Machine-learning estimates (not first-principles results):

| crystal | space group | system | theory | remark | result |
|---|---|---|---|---|---|
| orthorhombic Ca4BiSbTe | I2_12_12_1 | (100) facet | ML-r2SCAN+rVV10 | - | surface energy γ 0.71 J/m^2 |
| Si–a-Hf0.7Al0.3O1.85 interface | - | - | ML-r2SCAN with hybrid band edges | a learned potential made the glass; this method failed a lab check | conduction band discontinuity (Hf0.7Al0.3O1.85 relative to Si) 1.57 eV |
| orthorhombic LiMn3Zn2F11 | Pnma | - | ML-r2SCAN+U+rVV10 | - | E_f -2.84 eV atom⁻¹ |
| ML PbI2/Cu(100) interface | - | - | ML-r2SCAN+rVV10 | - | energy per unit area to separate the interface into unrelaxed slabs 0.48 J/m^2 |
| amorphous 63.9SnO2-20.5Ga2O3-10.8ZnO-4.8GeO2 (mol%) | - | - | ML-r2SCAN+rVV10 | a learned potential made the glass | Young's modulus 125 GPa |
| cubic ordered CdSe0.75S0.25 | P-43m | - | ML-r2SCAN meta-GGA | - | direction-averaged phonon thermal conductivity of the isotopically pure crystal at 300 K from the Boltzmann transport equation with r2SCAN 6.8 W/mK |
| trigonal HfNb5Cr6 | P-3m1 | - | ML-r2SCAN meta-GGA | - | ρ(300 K) 23.0 μΩ-cm |
| tetragonal Cs2TlGaSe4 | I-4 | - | ML-r2SCAN+rVV10 | - | hole effective mass mh* 1.22 m₀ |